Estimates for ideal, clean interfaces

When hexagonal VB<sub>2</sub> (10-11) on orthorhombic MoO<sub>3</sub> (100) is calculated with estimated r2SCAN+rVV10 (remark: this method failed a lab check: work of separation), the work of separation per unit area is 1.13 J m⁻².
When tetragonal In (110) on cubic Au (110) is calculated with estimated r2SCAN+rVV10, the work of separation per unit area is 2.13 J m⁻².
When rhombohedral MoS<sub>2</sub> (0001) on rhombohedral Th<sub>3</sub>N<sub>4</sub> (0001) is calculated with estimated r2SCAN+rVV10, the work of separation per unit area is 0.56 J m⁻².
When P63/mcm Zr5Al3C(0001) on Pnma PdGe(101) is calculated with estimated r2SCAN+rVV10, the work of separation per unit area is 3.15 J m⁻².
We ran estimated r2SCAN+rVV10 on orthorhombic Ti<sub>3</sub>B<sub>4</sub> (001) on orthorhombic CaTi<sub>2</sub>O<sub>4</sub> (010) and found that its work of separation per unit area is 3.36 J m⁻².
When trigonal CaMg<sub>2</sub>Sb<sub>2</sub> (0001) on trigonal MgI<sub>2</sub> (0001) is calculated with estimated r2SCAN+rVV10, the work of separation per unit area is 0.19 J m⁻².
When rhombohedral LiRhO<sub>2</sub> (10-14) on tetragonal AgInS<sub>2</sub> (101) is calculated with estimated r2SCAN+rVV10, the work of separation per unit area is 1.11 J m⁻².
We ran estimated r2SCAN+rVV10 on orthorhombic Cu<sub>3</sub>Sn (100) on tetragonal CaGeN<sub>2</sub> (100) (remark: this method failed a lab check: work of separation) and found that its work of separation per unit area is 1.76 J m⁻².
We ran estimated r2SCAN+rVV10 on P-3m1 Ni2In3(0001) on R-3m YOF(01-12) (remark: this method failed a lab check: work of separation) and found that its work of separation per unit area is 0.64 J m⁻².
When Pm-3m MgPd(100) on P63/mmc Ti(10-10) is calculated with estimated r2SCAN+rVV10, the work of separation per unit area is 4.1 J m⁻².
We ran estimated r2SCAN+rVV10 on cubic K (110) on cubic Fe (111) and found that its work of separation per unit area is 0.76 J m⁻².
We ran estimated r2SCAN+rVV10 on tetragonal NbIr (100) on trigonal HfTe<sub>2</sub> (0001) and found that its work of separation per unit area is 1.58 J m⁻².
When P63/mmc RhTe(10-11) on P63/mmc InSe(0001) is calculated with estimated r2SCAN+rVV10 (remark: this method failed a lab check: work of separation), the work of separation per unit area is 0.25 J m⁻².
When monoclinic Pt<sub>3</sub>Si (10-1) on tetragonal Si<sub>3</sub>Ge (112) [diamond structure (110)] is calculated with estimated r2SCAN+rVV10 (remark: this method failed a lab check: work of separation), the work of separation per unit area is 3.12 J m⁻².
We ran estimated r2SCAN+rVV10 on rhombohedral Sb<sub>2</sub>Te<sub>2</sub>Se (0001) on tetragonal CdAs<sub>2</sub> (100) and found that its work of separation per unit area is 0.4 J m⁻².
We ran estimated r2SCAN+rVV10 on tetragonal Sn (110) on W (111) (Pm-3n) and found that its work of separation per unit area is 3.86 J m⁻².
We ran estimated r2SCAN+rVV10 on tetragonal WB (001) on tetragonal SnO<sub>2</sub> (110) (remark: this method failed a lab check: work of separation) and found that its work of separation per unit area is 1.54 J m⁻².
We ran estimated r2SCAN+rVV10 on orthorhombic TaB (010) on cubic VN (100) and found that its work of separation per unit area is 3.58 J m⁻².
When a Sr (001) coating on C-ended Ti<sub>3</sub>AlC (111) is calculated with estimated r2SCAN+rVV10 (remark: this method has passed no lab check, and failed one on pairs that react), the interface separation energy is 2.19 J m⁻².
We ran estimated r2SCAN+rVV10 on Pnnm OsP2(010) on Fdd2 Sr3P4(110) and found that its work of separation per unit area is 1.17 J m⁻².
We ran estimated r2SCAN+rVV10 on tetragonal HfSiS (001) on hexagonal NbSe<sub>2</sub> (0001) and found that its work of separation per unit area is 0.35 J m⁻².
When P63/mmc Lu(10-11) on Fm-3m Rb2PtCl6(111) is calculated with estimated r2SCAN+rVV10 (remark: this method failed a lab check: work of separation), the work of separation per unit area is 2.65 J m⁻².
We ran estimated r2SCAN+rVV10 on P63/mmc Ta4AlC3(0001) on Immm Li2PdO2(001) (remark: this method failed a lab check: work of separation) and found that its work of separation per unit area is 2.7 J m⁻².
We ran estimated r2SCAN+rVV10 on tetragonal ZnSnP<sub>2</sub> (101) on monoclinic Ga<sub>2</sub>O<sub>3</sub> (100) and found that its work of separation per unit area is 0.39 J m⁻².